Crystal	Space group	Theory	Remark	Result
Sc4Ti2Si3N3	C2/c	ML-r²SCAN	-	plasma frequency 2.77 eV
cubic Sr₄SeSCl₄	F4̄3m, #216	ML-r²SCAN	-	hole mass 3.03 m_e
K3FeO3	P21/c	ML-r2SCAN+U	without LO-TO splitting	highest zone-center phonon 660 cm-1
non-crystalline B₂₄.₆Si₈Zn₂.₇P₂.₇O₆₂.₁	-	ML-r2SCAN+rVV10	a learned potential made the glass	density 2.17 g/cm³